Estimates, from a fitted model

Columns: ML-estimated lattice constant a [nm]; ML-estimated thermal conductivity k [W/(cm K)]
ErCuSb [F-43m]: 0.4976 0.080
Zr0.75Nb0.25N [Fm-3m]: 0.4578 0.372
tetragonal Li$_{2}$Eu$_{1.52}$K$_{0.48}$Nb$_{3}$O$_{10}$ [I4/mmm]: 0.3905 0.0190
Cs4CaI6 [P4/mnc]: 1.115 0.00488
K4Si2Au7 [R-3m]: 0.713 0.166
CeAg0.222Cu0.888As2 [P4/nmm, tetragonal]: 0.4244 0.0366
cubic Sn$_{0.97}$F$_{0.03}$I [F$\bar{4}$3m]: 0.998 0.00487
hexagonal As$_{3}$Ba$_{5}$FO$_{9}$ [P6$_{3}$/m]: 0.917 0.0123
trigonal Ag$_{2}$BaSe$_{2}$ [P$\bar{3}$m1]: 0.4565 0.0070
tetragonal BiCNd$_{2}$ [P4/nmm]: 0.4776 0.0273
rhombohedral C$_{3}$GaPt$_{3}$Rb [R$\bar{3}$]: 0.6084 0.060
tetragonal Zn$_{0.9}$Ni$_{0.1}$F$_{2}$ [P4$_{2}$/mnm]: 0.4864 0.0483
cubic Er$_{2}$MgS$_{4}$ [Fd$\bar{3}$m]: 1.099 0.0330
CsRhI6 [R-3]: 1.159 0.00487
Sr3AlN3 [P63/m]: 0.808 0.0234
trigonal Bi$_{2}$Br$_{9}$K$_{3}$ [P$\bar{3}$m1]: 0.761 0.00331
cubic Be$_{3}$Cs$_{2}$F$_{12}$Zn$_{2}$ [P2$_{1}$3]: 0.917 0.0145
CuNdFeO4 [Fd-3m]: 0.660 0.0408
SrN4 [P63/mmc]: 0.5850 0.0276
tetragonal ORuSbY [P4/nmm]: 0.4012 0.090
cubic Rb$_{1.85}$Cs$_{0.15}$TiBr$_{6}$ [Fm$\bar{3}$m]: 1.077 0.0050
cubic CrInRu$_{2}$ [Pm$\bar{3}$n]: 0.5411 0.111
hexagonal Al$_{6}$B$_{5}$F$_{3}$Te$_{15}$ [P6$_{3}$/m]: 0.974 0.0191
Ta3InSe6 [P6322]: 0.697 0.0174
rhombohedral ClOSc [R$\bar{3}$m]: 0.3596 0.087
tetragonal CdCu$_{2}$GeO$_{4}$ [I$\bar{4}$2m]: 0.4969 0.0340
Mn5Si0.84P0.16In2 [I4/mcm]: 0.695 0.0480
tetragonal Cu$_{2.69}$Fe$_{0.31}$GeSe$_{4}$ [I$\bar{4}$2m]: 0.5779 0.0227
hexagonal AlGaY [P6/mmm]: 0.4230 0.230
CaZn [Pm-3m]: 0.3874 0.71
TiOPd [P-62m]: 0.6057 0.0349
Ho2Al6Ge3 [P-62m]: 0.687 0.174